Learned estimates of DFT results (not simulated directly)

At the ML-r2SCAN+rVV10 level, a stack of two NbS2Br2 monolayers (remark: this method failed a lab check) shows a work of separation of 0.22 J/m². According to ML-r2SCAN+rVV10, a stack of two Ca3Se4 monolayers (remark: this method failed a lab check) has a work of separation of 0.31 J/m².